marcasite-type NiSb2(110)/rhombohedral GeTe(11-20) interface; ML-r2SCAN+rVV10 with HSE06 band edges (remark: this method failed a lab check); n-type SBH 0.70 eV
SiTi4S5 (R-3m, rhombohedral); ML-r2SCAN+rVV10; ω_p 3.46 eV
Cs2CdSnTe4 (I-4, tetragonal); ML-r2SCAN; effective mass of electrons 0.50 m_e
BiScO3/SrHfO3 on a (001) GdScO3 substrate; an ML model of a dielectric-dependent hybrid with spin–orbit coupling (remark: this method failed a lab check); E_v(BiScO3) - E_v(SrHfO3) 1.29 eV
NaV3N5 (Cmcm, orthorhombic), (010) slab; ML-r2SCAN; r²SCAN adsorption energy of H -0.66 eV
HfO2(210) (polar orthorhombic hafnia structure) covered by Ga(010); ML-r2SCAN+rVV10 with HSE06 band edges; n-type SBH 2.37 eV
amorphous Zr33Se47Te20; ML-r2SCAN+rVV10 (remark: a learned potential made the glass); energy of formation -1.03 eV atom⁻¹
ZrCu2Zn3 (P6/mmm, hexagonal); ML-r2SCAN; predicted band-gap energy 0.00 eV
amorphous Ti55Y18Si17Ta10 oxide; an ML model of a learned potential; density 4.55 g cm⁻³
Pd7H5 (Immm, orthorhombic); ML-r2SCAN (remark: without LO-TO splitting); highest-frequency Γ mode without LO–TO splitting 1020 cm^-1
Ag2SiSe3 (Imm2, orthorhombic), (100) slab; ML-r2SCAN+rVV10; ionization potential (IP) 5.50 eV
YTiAs (Pnma); ML-r2SCAN; shear elastic modulus 62 GPa